Machine-learning estimates, not calculations

ML-estimated r2SCAN predicts that Mn in interstitial configuration with charge 0 in ZrO2 (monoclinic) has a migration barrier of 2.5 eV.

ML-predicted HSE06 predicts that a complex of a C atom occupying a Cd site and a Ge atom occupying a Cd site in zinc-blende CdTe (remark: shallow levels aren't counted) has a transition level for +4/+2 relative to the VBM of 0.26 eV.

ML-HSE06 gives an empty Si lattice site paired with substitutional As on the Si site at nearest-neighbour distance in beta-Si3N4 a fixed-charge binding energy (q = 0) of 1.32 eV.

ML-HSE06 predicts that barium substituting for molybdenum paired with silicon substituting for molybdenum in bulk 2H-MoS2 has a binding energy (positive if they attract) (between neutral defects) of 1.6 eV.

ML-estimated r2SCAN gives Zr hopping via vacancies in AlAs [F-43m] (zinc-blende, on Al's site, paired with a vacancy of Al, charge -2) a migration enthalpy of 1.95 eV.

estimated r2SCAN predicts that C(i), q = -2 in Si [Fd-3m] (diamond-cubic) has a migration enthalpy of 0.66 eV.

ML-predicted r2SCAN gives diffusing Co interstitials in the +2 charge state in ZnSe [F-43m] (zinc-blende) a rate-limiting migration barrier of 0.4 eV.

ML-estimated HSE06 gives the first-neighbour pair formed by an interstitial O atom and substitutional C on the Ga site in wurtzite GaN an energy released by the reaction C_Ga(+1) + O_i(-2) → C_Ga–O_i(-1) of 2.44 eV.

estimated HSE06 gives a complex of Ag on the In site and Fe on the In site in crystalline InGaZnO4, with Ga and Zn ordered in rows a binding energy of the +1 complex of 0.38 eV.

surrogate HSE06 gives the Mo_W-K_i complex in 2H-WS2 a charge-neutral pair binding energy of -0.07 eV.

ML-HSE06 predicts that copper substituting for silicon beside a C_O substitution in alpha-quartz SiO2 [P3221] has a binding energy (positive if they attract) (between neutral defects) of 5.99 eV.

ML-predicted HSE06 gives Sn on Ga's site next to interstitial Ga in In0.5Ga0.5As, with In and Ga in alternate (001) planes (the real alloy is mostly random) a complex binding energy with E_F at mid-gap of -0.23 eV.

surrogate HSE06 gives the 1NN complex of Al occupying one Sn site with a single Ti atom replacing Sn in litharge-type SnO a binding energy (positive if they attract) (Al_Sn(-1) + Ti_Sn(0) → Al_Sn–Ti_Sn(-1)) of -0.02 eV.

ML-r2SCAN predicts that substitutional Cu on the N sublattice diffusing with a N vacancy in TiN [Fm-3m] (rock-salt) has a migration energy of 3.31 eV.

estimated HSE06 predicts that F in place of one P atom paired with a vacant P site in zinc-blende InP (remark: shallow levels aren't counted) has a transition level for +1/0 relative to the VBM of 1.11 eV.

ML-predicted HSE06 predicts that Zr on Zn's site next to interstitial Ni in wurtzite ZnO [P63mc] has a binding energy with the Fermi level at the valence band's top of -1.88 eV.

ML-HSE06 gives Ga on C's site next to S on Si's site in beta-SiC a fixed-charge binding energy for Ga_C(-1) + S_Si(+1) → Ga_C–S_Si(0) of 1.8 eV.

ML-estimated HSE06 predicts that an interstitial O atom with the Si_Al substitutional defect as its nearest neighbour in wurtzite AlN has a defect-pair binding energy for Si_Al(+1) + O_i(-2) → Si_Al–O_i(-1) of 1.12 eV.

ML-estimated HSE06 gives substitutional I on the As sublattice next to a C atom at an interstitial site in zinc-blende GaAs a E_B (neutral) of 1.45 eV.

ML-predicted HSE06 gives Sr on In's site next to a vacancy of In in bixbyite In2O3 a binding energy (positive if they attract) (Sr_In(-1) + v_In(0) → Sr_In–v_In(-1)) of 0.91 eV.

surrogate HSE06 predicts that Si substituting for As directly beside the Y_B substitutional defect in cubic BAs has an energy lowering upon pairing, Si_As(-1) + Y_B(0) → Si_As–Y_B(-1) of -0.05 eV.

estimated HSE06 predicts that a nearest-neighbor pair of hafnium at a lanthanum site and arsenic replacing an oxygen atom in hexagonal La2O3 [P-3m1] has a binding energy (positive if they attract) (between neutral defects) of 3.13 eV.

estimated HSE06 predicts that interstitially diffusing Fe, q = +3 in LiTaO3 (rhombohedral) has a migration barrier of 1.93 eV.

surrogate r2SCAN predicts that interstitially diffusing Hf carrying total charge +4 in Cu2O (cuprite) has a migration barrier of 1.07 eV.

ML-HSE06 predicts that a single Lu atom replacing Hf next to one Be atom in place of a host Hf atom in hafnon (HfSiO4) has a neutral binding energy of 1.17 eV.

estimated HSE06 gives a nearest-neighbor pair of a missing O atom and substitutional Y on the Be sublattice in wurtzite BeO a reaction energy gain for Y_Be(0) + v_O(0) → Y_Be–v_O(0) of 4.23 eV.

ML-HSE06 gives an extra, interstitial oxygen atom beside fluorine in place of one oxygen atom in orthorhombic Si2N2O (remark: shallow levels aren't counted) a -1/-3 thermodynamic level (from VBM) of 6.23 eV.

ML-HSE06 gives the nearest-neighbour pair of the Ge monovacancy and one C atom in an interstitial position in α-Ge (remark: shallow levels aren't counted) a E(+1/0) − E_VBM of 0.07 eV.

ML-estimated HSE06 gives B on Sc's site next to Ge on Sc's site in cubic Sc2O3 [Ia-3] a complex binding energy, B_Sc(+2) + Ge_Sc(+1) → B_Sc–Ge_Sc(+3) of 0.28 eV.

ML-estimated HSE06 gives a single Si atom replacing C paired with Cl on the C sublattice at nearest-neighbour distance in diamond (remark: shallow levels aren't counted) a transition level above valence band (+3/+2) of 1.02 eV.

surrogate HSE06 predicts that a Sn_Hf substitution beside a Mn_Hf substitution in monoclinic HfO2 has a E_B (neutral) of 0.05 eV.

ML-HSE06 gives the first-neighbour pair formed by interstitial H and the Fe interstitial in cubic BN (remark: shallow levels aren't counted) a ε(+2/+1) above the valence band maximum of 2.24 eV.